{"formula": "crystalline MoPdPt2/amorphous ZrO2 interface", "xc": "ML-r2SCAN", "remark": "a learned potential made the glass", "unrelaxed work of adhesion [J/m^2]": 2.20}
{"formula": "Mo2BiKO8", "sg": "P-3m1, #164", "case": "O vacancy", "xc": "ML-r2SCAN with HSE06 band edges", "remark": "further charges may be stable", "charge-state transition level (+/0) referenced to the VBM [eV]": 3.54}
{"formula": "(1 0 1) WNi2F7 surface", "sg": "P42/mmc, #131", "xc": "ML-r2SCAN+U", "ionisation energy [eV]": 6.03}
{"formula": "Al4MgCa", "sg": "F-43m, #216", "xc": "ML-r2SCAN", "bulk modulus B [GPa]": 62}
{"formula": "Ge (110) with a CaS (100) overlayer, fit 2", "xc": "ML-r2SCAN+rVV10 with HSE06 band edges", "valence band step from the substrate to the film [eV]": -2.17}
{"formula": "Cd (0001)/Sr-terminated SrSnO3 (010)", "xc": "ML-r2SCAN+rVV10 with HSE06 band edges", "n-type Schottky barrier [eV]": 0.56}
{"formula": "Al8PAs7", "sg": "F-43m, #216", "case": "Ag incorporated on the Al sublattice, in the growth limit that most favours this defect", "xc": "ML-r2SCAN with HSE06 band edges", "remark": "further charges may be stable", "E_form (EF at midgap) [eV]": 1.85}
{"formula": "Si4C4O", "sg": "P-3m1", "case": "(10-11) surface", "xc": "ML-r2SCAN", "surface energy γ [J/m^2]": 3.04}
{"formula": "YB12 on β-Ga2O3(100)", "xc": "ML-r2SCAN", "interfacial energy σ [J/m^2]": -0.70}
{"formula": "Rh (111) on an AlN (0001)A substrate", "xc": "ML-r2SCAN+rVV10 with HSE06 band edges", "remark": "this method failed a lab check", "n-type Schottky barrier [eV]": 3.33}
{"formula": "MoBi12Sb11Te36", "sg": "P1, #1", "xc": "ML-r2SCAN", "predicted band gap Eg [eV]": 0.47}
{"formula": "W3Ga/amorphous Al2O3 interface", "xc": "ML-r2SCAN", "remark": "a learned potential made the glass; this method failed a lab check", "effective metal work function [eV]": 4.14}
{"formula": "CdCu2SiTe2Se2", "sg": "Fmm2, #42", "case": "N incorporated on the Te sublattice", "xc": "ML-r2SCAN+rVV10 with HSE06 band edges", "remark": "further charges may be stable", "charge-state transition level (0/-) referenced to the VBM [eV]": 0.02}
{"formula": "Re3W/amorphous ZrO2 interface, with 4.5 O/nm² at the interface", "xc": "ML-r2SCAN", "remark": "a learned potential made the glass", "unrelaxed work of adhesion [J/m^2]": 3.04}
{"formula": "SrBa2Sb2", "sg": "Pccm, #49", "xc": "ML-HSE06", "predicted band gap Eg [eV]": 1.13}
{"formula": "V2PoO6", "sg": "Pbcn, #60", "xc": "ML-HSE06", "remark": "without LO-TO splitting", "highest-frequency Γ mode without LO–TO splitting [cm^-1]": 872}
{"formula": "SrS", "sg": "Fm-3m, #225", "case": "Sr hopping between interstitial positions, ion charge: 2, path: the easiest", "xc": "ML-r2SCAN+rVV10 on a learned potential's paths", "diffusion energy barrier [eV]": 0.96}
{"formula": "MgCuAgSiS4", "sg": "Pc, #7", "case": "temperature: 300", "xc": "ML-r2SCAN", "κL (avg., isotopically pure, 300 K, r2SCAN-BTE) [W/(m K)]": 1.47}
{"formula": "Ge5Se4S", "sg": "R3m", "xc": "ML-r2SCAN+rVV10", "hole mass [m0]": 0.35}
{"formula": "β-(Al0.625Ga0.375)2O3/β-Al0.25In0.25Ga1.5O3 on β-Ga2O3(001)", "xc": "an ML model of a dielectric-dependent hybrid + SOC", "remark": "this method failed a lab check", "valence band step from the second layer to the first layer [eV]": -0.20}
{"formula": "melt-quenched amorphous Ge15Sb8Te77 (at.%)", "xc": "ML-r2SCAN+D3", "remark": "a learned potential made the glass", "predicted band gap excluding tail states [eV]": 0.91}
{"formula": "LaNi5 deposited on Si (110)", "xc": "ML-r2SCAN with HSE06 band edges", "remark": "this method failed a lab check", "n-type Schottky barrier [eV]": 0.50}
{"formula": "CoSn2 (101) on a SnO2 (101) substrate", "xc": "ML-r2SCAN+rVV10 with HSE06 band edges", "remark": "this method failed a lab check", "n-type Schottky barrier [eV]": -0.04}
{"formula": "PdZn on AlSb(110)", "xc": "ML-r2SCAN with HSE06 band edges", "remark": "this method failed a lab check", "n-type Schottky barrier [eV]": 0.93}
{"formula": "CoPr3Ge2", "sg": "Pnma, #62", "xc": "ML-r2SCAN", "intraband plasma frequency [eV]": 1.17}
{"formula": "crystalline Ir3Os/amorphous Al2O3 interface", "xc": "ML-r2SCAN", "remark": "a learned potential made the glass", "unrelaxed work of adhesion [J/m^2]": 1.31}
{"formula": "SnLa6GeTeAs3", "sg": "C2/m, #12", "xc": "ML-HSE06", "predicted band gap Eg [eV]": 0.00}
{"formula": "crystalline OsTi/amorphous ZrO2 interface, with 7 O/nm² at the interface", "xc": "ML-r2SCAN", "remark": "a learned potential made the glass; this method failed a lab check", "effective metal work function [eV]": 3.99}
{"formula": "SiGe (110) with a SrNb2O6 (010) overlayer", "xc": "ML-r2SCAN+rVV10 with HSE06 band edges", "valence band step from the substrate to the film [eV]": -4.04}
{"formula": "Ru3Sc2Ba5K2O16", "sg": "P21/c, #14", "xc": "ML-r2SCAN0", "static dielectric constant κ": 25.0}
{"formula": "Sr3SiO", "sg": "Pnma", "case": "(001) surface, from the bulk band edges", "xc": "ML-HSE06", "ionisation energy [eV]": 1.83}
{"formula": "Al5Ti", "sg": "Cmmm, #65", "xc": "ML-r2SCAN", "electron-phonon resistivity at 300 K [uOhm cm]": 16.1}